Formula  Space group  Case  Functional  Remark  Result
Ta2TiC3  C2/m  (40-1) surface  ML-r2SCAN  -  workfunction 3.57 eV
osmium(0001)/monolayer WSSe (S side down) contact  -  -  ML-r2SCAN+rVV10 with HSE06 band edges  this method failed a lab check  electron barrier height 0.65 eV
Al$_{5}$As$_{3}$S$_{3}$  Pmm2, orthorhombic  sulfur antisite on the aluminum site ($\mathrm{S_{Al}}$), defect formation energy minimized over growth conditions  ML-r2SCAN with HSE06 band edges  further charges may be stable  defect formation energy E^f for a mid-gap Fermi level 3.65 eV
CsThSe$_{2}$F  I$\bar{4}$m2, tetragonal  cesium vacancy migration, ion charge: 1, path: the easiest  ML-HSE06 on a learned potential's paths  -  migration energy 0.73 eV
4H-SiC channel with an Al$_{0.8}$Ti$_{0.2}$O$_{1.6}$ dielectric  -  -  ML-r2SCAN with hybrid band edges  a learned potential made the glass; this method failed a lab check  conduction-edge offset (Al$_{0.8}$Ti$_{0.2}$O$_{1.6}$ relative to 4H-SiC) 0.50 eV
Mg$_{3}$Be$_{4}$Te$_{7}$ (102)  C2, monoclinic  -  ML-r2SCAN  -  ionization energy 5.76 eV
ErPt2Ge  Pnma  Pt and Ge on each other's sites, charge: 0  ML-r2SCAN  -  formation energy of a close antisite pair 1.83 eV
VF$_{4}$ homobilayer  -  -  ML-r2SCAN+rVV10  this method failed a lab check  work of separation 0.268 J m-2
KVO$_{3}$ (10$\bar{1}$1)  R$\bar{3}$, rhombohedral  -  ML-r2SCAN+rVV10  -  ionization energy 5.57 eV
Yb$_{5}$Ru$_{6}$  P6$_{3}$/mmc, hexagonal  -  ML-r2SCAN  -  ρ(300 K) 55 uOhm cm
CeTi$_{23}$O$_{48}$  Cm, monoclinic  -  ML-r2SCAN+U  -  estimated energy gap 2.08 eV
RbTaO$_{3}$  C2/m, monoclinic  substitutional vanadium impurity at the tantalum site  ML-DD-RSH-CAM  further charges may be stable  (+/0) thermodynamic transition level above the valence band edge 1.65 eV
SnS$_{2}$  R$\bar{3}$m, rhombohedral  substitutional niobium impurity at the sulfur site ($\mathrm{Nb_{S}}$)  ML-r2SCAN+rVV10 with HSE06 band edges  further charges may be stable  (+/0) thermodynamic transition level above the valence band edge 1.53 eV
PbKTiS$_{4}$ (100)  Pnma, orthorhombic  -  ML-r2SCAN  -  γ$_{surf}$ 0.22 J m-2
BaNd$_{2}$NiO$_{5}$  Immm, orthorhombic  -  ML-r2SCAN+U  -  bulk modulus B$_{0}$ 132 GPa
gadolinium disilicide in contact with O-terminated diamond(111)  -  -  ML-r2SCAN with HSE06 band edges  this method failed a lab check; 4f levels left out  electron barrier height 3.10 eV
Mn$_{3}$Sn$_{2}$  Pnma, orthorhombic  single Mn ↔ Sn site swap, charge: 0  ML-r2SCAN  -  formation energy of a close antisite pair 1.43 eV
crystalline Mo3Cd on amorphous HfO2  -  -  ML-r2SCAN  a learned potential made the glass  work of separation with slabs frozen at the interface geometry 1.95 J m-2
tetragonal Ba$_{3}$TiS$_{5}$(001) grown on monoclinic LSO(10$\bar{1}$)  -  -  ML-r2SCAN+rVV10 with HSE06 band edges  -  E$_{v}$(Ba$_{3}$TiS$_{5}$) - E$_{v}$(Lu$_{2}$SiO$_{5}$) 3.25 eV
amorphous silicon lanthanum yttrium oxide (Si0.54La0.28Y0.18O1.77)  -  -  an ML model of a learned potential  -  volumetric mass density 4.10 g/cm³
Sm$_{6}$HfZn$_{61}$Cr  Cmm2, orthorhombic  -  ML-r2SCAN  -  plasma energy ħω_p 2.99 eV
tetragonal thallium indium diselenide (211) grown on tetragonal Ba$_{2}$ZrS$_{4}$(001)  -  -  ML-r2SCAN+rVV10 with HSE06 band edges  -  E$_{v}$(TlInSe$_{2}$) - E$_{v}$(Ba$_{2}$ZrS$_{4}$) 0.94 eV
RbSbS2  C2/c  -  ML-r2SCAN  -  r2SCAN electronic dielectric constant 4.86
MgHg$_{2}$Cd$_{2}$Te$_{5}$  I$\bar{4}$m2, tetragonal  -  ML-r2SCAN  -  isotopically pure average lattice thermal conductivity at room temperature (r2SCAN, BTE) 0.79 W/(m·K)
La$_{4}$NiMg  C2/m, monoclinic  -  ML-r2SCAN  -  shear modulus μ 14.4 GPa
F-43m CdSe(110) on Pnma CaSc2O4(100)  -  -  ML-r2SCAN+rVV10 with HSE06 band edges  -  E$_{v}$(CdSe) - E$_{v}$(CaSc$_{2}$O$_{4}$) 0.92 eV
YNb3V6Zn2  Fm-3m  -  ML-r2SCAN, quasi-harmonic to first order  -  direction-averaged linear expansion coefficient α$_{L}$(300 K) computed with the r2SCAN functional 8.9 10⁻⁶/K
In$_{8}$Cu$_{5}$Ge$_{2}$  Cmmm, orthorhombic  -  ML-SCAN  -  ΔH$_{f}$ 0.03 eV atom⁻¹
Ti$_{2}$Nb$_{3}$Mo$_{4}$  P$\bar{3}$m1, trigonal  -  ML-r2SCAN  -  estimated energy gap 0.00 eV
Ga–Si–Te–Se glass (20 at.% Ga, 37 at.% Si, 30 at.% Te and 13 at.% Se)  -  -  ML-r2SCAN+rVV10  a learned potential made the glass  E$_{form}$ -0.10 eV atom⁻¹
Ti3Ir on AlGaAs2(001)  -  -  ML-r2SCAN  -  interface energy per unit area 0.21 J m-2
C$_{6}$H$_{8}$BrN (110)  Pnma, orthorhombic  -  ML-r2SCAN+rVV10  -  γ$_{surf}$ 0.13 J m-2